A fitted model's guesses for materials that may not exist (not first-principles results)

La8In3AsTe4 (space group Pc) by ML-r2SCAN+rVV10 → bulk modulus 55 GPa
UMnMo₁₂Ru₃Pb (space group P4/mmm, tetragonal) by ML-r2SCAN → heat of formation 0.05 eV per atom
Ca₂YMoO₆ (space group C2/m, monoclinic) by ML-r2SCAN+U → bulk modulus 151 GPa
TaMgTiOx glass (Ta:Mg:Ti = 80:17:3) by ML-r2SCAN (remark: a learned potential made the glass) → dielectric constant κ (static) 17.9
anti-Ruddlesden-Popper Ca₄P₂O(001)/cubic ZnGa₂O₄(110) heterostructure by ML-r2SCAN+rVV10 with HSE06 band edges → valence band offset of Ca₄P₂O with respect to ZnGa₂O₄ 3.28 eV
Ca₂FeO₃F (space group P4/nmm, tetragonal), calculated at 300 K by ML-r2SCAN+U → lattice thermal conductivity κ_pure of isotopically pure material 3.3 W/m-K
SrRhPdBi₂ (space group P2₁/m, monoclinic) by ML-r2SCAN → bulk modulus 80 GPa
In₀.₆₈₇₅Al₀.₁₂₅Ga₀.₁₈₇₅P/InₓAl₁₋ₓAs (x = 0.6875) heterojunction, pseudomorphic on GaAs(110) by ML-HSE06 + spin-orbit coupling (remark: this method failed a lab check) → conduction band offset of In₀.₆₈₇₅Al₀.₃₁₂₅As with respect to In₀.₆₈₇₅Al₀.₁₂₅Ga₀.₁₈₇₅P -0.30 eV
amorphous Sb62La38 oxynitride with 27% N by ML-r2SCAN (remark: a learned potential made the glass) → predicted band gap (tail states included) 2.36 eV
Ag₂MgHfO₄ (space group C2/m, monoclinic) by ML-r2SCAN → heat of formation -2.22 eV per atom
Sr₂VSbO₆ (space group Cmc2₁, orthorhombic) by ML-r2SCAN → heat of formation -2.67 eV per atom
ordered Rb₀.₅K₀.₅Au₂P (space group I4̄m2, tetragonal) by ML-r2SCAN+rVV10 → electron effective mass 0.228 m_e
Ba2Pd5Sb3 (space group Ibam), (010) surface by an ML model of the study of adsorption in HSE06+D4 (starting from r2SCAN's structures) → adsorption energy E_ads of CO calculated using HSE06 with the D4 dispersion correction -1.36 eV
amorphous SiO2/HfO2 with an oxide layer of 75% Sr and 25% Th by ML-r2SCAN (remark: a learned potential made the glass; this method failed a lab check; the HfO2 is largely crystalline) → ΔV_T -0.984 V
Al₂Te₃ (dialuminum tritelluride) (space group Cc, monoclinic) by ML-r2SCAN → electronic part of the relative permittivity at the r²SCAN level 7.13
YGa₆ contact on 6H-SiC(0001) by ML-r2SCAN with HSE06 band edges (remark: this method failed a lab check) → Schottky barrier Φ_n 0.91 eV
Na4WO5 (space group P-1) by ML-r2SCAN+U → predicted E_g 4.05 eV
Ga–Ge–Se glass (38 at.% Ga, 19 at.% Ge and 43 at.% Se) by ML-r2SCAN+rVV10 (remark: a learned potential made the glass) → density 4.96 g/cm^3
SrCoAsO₆ (space group P312, trigonal) by ML-r2SCAN+U (remark: without LO-TO splitting) → highest Γ-point phonon frequency 714 cm⁻¹
CaAu₂O₄ (space group I4₁/a, tetragonal), N(O) by ML-r2SCAN with HSE06 band edges (remark: further charges may be stable) → (0/-) level relative to the valence band maximum 2.64 eV
non-crystalline Fe–Zn–B (81 at.% Fe, 4 at.% Zn and 15 at.% B) by ML-r2SCAN (remark: a learned potential made the glass; the modulus is about 15% above a fully relaxed glass's) → Young modulus 158 GPa
Sr₃₁TiC₃₂ (space group Pm3̄m, cubic) by ML-PBEsol → elastic shear modulus 25.1 GPa
NCo on amorphous ZrO2 by ML-r2SCAN (remark: a learned potential made the glass; this method failed a lab check) → Φ_m,eff 4.27 eV
amorphous Ge26As25Se22Te27 by ML-r2SCAN+D3 (remark: a learned potential made the glass) → predicted band gap E_g excluding band-tail states 1.18 eV